Estimates, from a fitted model

# ML-estimated band gap [eV]
Ag1 Ge1 S4 Y1: 2.6
As2 Co1 F24 Ge2 Ni2: 4.4
Fe1.9Cu0.1O3: 2.2
K₀.₀₈Cs₀.₉₂TbS₂ (R3̄m): 3.6
NaInS0.8Se1.2: 2.5
Au1 Rb2 Se4 Sn1: 1.7
Cl1 In1 O4 Sr3: 3.9
Na2 Pd1 S2: 1.4
K₀.₁Na₀.₉SrP: 1.7
In0.6Al0.4N: 2.4
LiGdTe₁.₈O₀.₂: 1.7
La1 Mo2 O8 Rb1: 4.0
Na1 Rb2 S4 V1: 2.2
La1 O3 S3 Sm3: 2.9
In0.98Sc0.02FeO3: 2.0
I1 O1 Sc1 (P4/nmm): 3.5